Estimated by a model fitted to DFT

formula & theory & remark & work of separation [J/m²] \\
\hline
cubic ScAl₃(100)/body-centered tetragonal In(001) junction & ML-predicted r²SCAN+rVV10 & - & 1.6 \\
cubic ZrN(100)/antifluorite Ir₂P(111) junction & ML-predicted r²SCAN+rVV10 & - & 3.2 \\
trigonal Sc₂C(0001)/hexagonal ZnO(0001)B junction & ML-predicted r²SCAN+rVV10 & this method failed a lab check: work of separation & 4.5 \\
L21 Co₂FeAl(100)/half-Heusler YPtSb(100) junction & ML-predicted r²SCAN+rVV10 & this method failed a lab check: work of separation & 2.5 \\